Please note that all values here are machine-learned estimates of the indicated method's results, not actual calculations or measurements. Some random noise has been added.

If you need the interfacial segregation energy (energy at the preferred interface site, taking the semiconductor interior as zero) for tin substituting for Si at the plane of contact between CaGe (CrB type) and SiGe(100) (remark: an idealized interface), estimated r2SCAN gives about -0.4 eV.
What does estimated r2SCAN give for the work of separation of a layer of Au(111) on a substrate of B-terminated NbB2(0001) with manganese at a dose of 9.0e14 cm^-2 sandwiched between them (remark: not checked against measurements)? 2.4 J/m².
Estimated HSE06 | a complex of an As-for-O substitution and a Mg-for-Ga substitution in beta-Ga₂O₃ | E_b (neutral defects, energy cost of separating the pair) | 0.8 eV
When an interstitial scandium atom next to gold incorporated on the germanium sublattice (Sc_{i}–Au_{Ge}) in zinc-blende Si0.5Ge0.5 (alloy in an ordered configuration) is treated with estimated HSE06, the binding energy (positive if they attract) (between neutral defects) is 2.0 eV.
This section concerns an interstitial chlorine atom at the interface of PdSi (MnP type) on Si(110) (remark: an idealized interface), whose interface segregation energy in estimated r2SCAN is -2.6 eV.
Note on an interface holding 11.9 atoms of fluorine per square nanometre between V(110) and Ti5Si3(10-10) (remark: not checked against measurements): relaxed work of adhesion with estimated r2SCAN is 0.4 J/m².
Estimated r²SCAN+rVV10 puts the work of separation after relaxation for Al(111) on SnO2(110) with 7.0 atoms of manganese per square nanometre where the two meet (remark: this method failed a lab check: a work of adhesion's change between two substrates) at about 2.3 J/m².
The table lists the estimated r²SCAN+rVV10 work of separation (relaxed, with the impurity staying on whichever surface gives the lower energy) for the Mo(110)/TiO2-terminated SrTiO3(001) stack with titanium at 11.5 atoms per nm² between the layers (remark: this method failed a lab check: a work of adhesion's change between two substrates) as 3.5 J/m².
If estimated r2SCAN is used for the Ag_i defect at an interface site in the WSi2 (MoSi2 type)/SiGe(100) stack (remark: an idealized interface), the resulting interfacial segregation energy (energy at the preferred interface site, taking the semiconductor interior as zero) is about -2.34 eV.
